Output of a DFT surrogate for possibly hypothetical materials.

We ran ML-r2SCAN+U+rVV10 on Ni3MnFeGaO8 (001) (P-1) and found that its ionization potential (IP) is 5.7 eV.
We ran ML-r2SCAN+rVV10 with HSE06 band edges on the KNdS2(10-14)/InSb(111)A heterojunction (remark: 4f levels left out) and found that its valence band discontinuity ΔEv (positive if higher in KNdS2) is -2.2 eV.
We ran ML-r²SCAN on Sn as a dilute alloying solute in titanium (P6_3/mmc) and found that its E_sol relative to the pure solute element is -1.1 eV.
When YInTe3 (C2/m) is calculated with ML-r2SCAN+rVV10, the effective mass of holes is 0.5 m_0.
We ran an ML model of a dielectric-dependent hybrid + SOC on a KTa0.25Sb0.75O3/KTaO3 heterostructure, strained to Ca0.5Pb0.5Zr0.5Ge0.5O3 (001) (remark: this method failed a lab check) and found that its valence band discontinuity ΔEv (positive if higher in KTa0.25Sb0.75O3) is -0.3 eV.
When Y3ScAlSb3I16 (C2/m) is calculated with ML-HSE06, the estimated E_gap is 1.5 eV.
We ran ML-HSE06 on Na3TlS3 (001) (P2_1/c) (from the bulk band edges) and found that its ionization potential (IP) is 5.2 eV.
When YRh6Si4 (P-6m2) is calculated with ML-r²SCAN (remark: without LO-TO splitting), the highest-frequency Γ mode without LO–TO splitting is 407 cm-1.
We ran ML-r²SCAN on Li2CuSiO4 (C2/c) and found that its E_form is -2.2 eV per atom.
When Pt5Mg3 (Cmmm) is calculated with ML-r²SCAN, the ωp is 4.8 eV.
When Na6Si10O23 (Amm2) is calculated with ML-r²SCAN, the incompressibility is 57 GPa.
We ran ML-r2SCAN with hybrid band edges on amorphous ZnO on InAlAs2 (remark: a learned potential made the glass; this method failed a lab check) and found that its conduction-band offset ΔEc (barrier for electrons) is -0.6 eV.